Rough figures, taken from calculations and perturbed at random.

Note on Se in place of Ge at the interface of GaAs on Ge(001) (1.55×10¹⁴ per cm²): shift of the band offsets (GaAs less Ge) with approximate r²SCAN is 0.37 eV.
Modelling interstitial O at the Ge/Si(111) interface (1.95×10¹⁴ cm⁻²) with approximate HSE06, one finds that the shift of the band offsets (Ge less Si) is -0.03 eV.
Approximate HSE06 shift of the band offsets (Al0.5Ga0.5As less GaAs) for bismuth occupying the arsenic site at the boundary between the Al₀.₅Ga₀.₅As layer and the underlying GaAs(001) (1.56×10¹⁴ cm⁻²): 0.0 eV.
[approximate r²SCAN] The shift of the band offsets (AlN less GaN) for In in place of Al or Ga at the interface of AlN on GaN(0001) (0.71×10¹⁴ per cm²) is about 0.0 eV.
Our approximate HSE06 estimate of the shift of the band offsets (In0.25Ga0.75As less GaAs) for phosphorus occupying the arsenic site at the boundary between the In₀.₂₅Ga₀.₇₅As layer and the underlying GaAs(001) (1.56×10¹⁴ cm⁻²) is about -0.01 eV.
Going by approximate HSE06, the shift of the band offsets (In0.5Al0.5As less In0.5Ga0.5As) for Sc in place of Al, Ga or In at the interface of In0.5Al0.5As on In0.5Ga0.5As(001) (1.44×10¹⁴ per cm²) should be about 0.02 eV.
The table lists the approximate r²SCAN shift of the band offsets (GaAs less Ge) for Sn in place of Ge at the interface of GaAs on Ge(110) (1.46×10¹⁴ per cm²) as about 0.0 eV.
The approximate HSE06 data give the shift of the band offsets (AlAs less GaAs) for Al- or Ga-site Sc at the AlAs-on-GaAs(001) interface (1.56×10¹⁴ cm⁻²) as about 0.06 eV.
Note that the approximate r²SCAN shift of the band offsets (Si0.5Ge0.5 less Si) for C substituting for Ge or Si at the Si₀.₅Ge₀.₅/Si(110) heterointerface (0.6×10¹⁴ cm⁻²) (remark: the alloy is an ordered stand-in) is 0.0 eV.
Applied to nitrogen occupying the arsenic site at the boundary between the In₀.₅Al₀.₅As layer and the underlying In₀.₅Ga₀.₅As(001) (0.72×10¹⁴ cm⁻²), approximate r²SCAN gives the shift of the band offsets (In0.5Al0.5As less In0.5Ga0.5As) as 0.02 eV.
Estimated shift of the band offsets (GaAs less Ge) for GaAs on Ge(001) with Si incorporated on Ge sites at the interface (0.78×10¹⁴ cm⁻²) (approximate r²SCAN): about 0.0 eV.
The value we adopt for the approximate HSE06 shift of the band offsets (GaP less Si) of GaP on Si(001) with Pb incorporated on Si sites at the interface (1.69×10¹⁴ cm⁻²) is 0.1 eV.
The approximate r²SCAN number for the shift of the band offsets (In0.5Ga0.5P less GaAs) of B in place of Ga or In at the interface of In0.5Ga0.5P on GaAs(001) (1.56×10¹⁴ per cm²) is 0.01 eV.
The shift of the band offsets (In0.25Ga0.75N less GaN) for As in place of N at the interface of In0.25Ga0.75N on GaN(0001) (2.85×10¹⁴ per cm²), according to approximate HSE06, is -0.14 eV.
The shift of the band offsets (Al0.25Ga0.75As less GaAs) that approximate r²SCAN assigns to phosphorus occupying the arsenic site at the boundary between the Al₀.₂₅Ga₀.₇₅As layer and the underlying GaAs(001) (1.56×10¹⁴ cm⁻²) is 0.02 eV.
The shift of the band offsets (In0.5Al0.5As less InP) obtained with approximate r²SCAN for B in place of Al or In at the interface of In0.5Al0.5As on InP(001) (1.43×10¹⁴ per cm²) is about 0.01 eV.
Entry for GaP on Si(001) with Pb incorporated on Si sites at the interface (0.84×10¹⁴ cm⁻²): approximate r²SCAN shift of the band offsets (GaP less Si) = 0.06 eV.
Turning to Ga- or In-site Fe at the In₀.₅Ga₀.₅P-on-GaAs(001) interface (1.56×10¹⁴ cm⁻²), the approximate r²SCAN shift of the band offsets (In0.5Ga0.5P less GaAs) amounts to 0.02 eV.
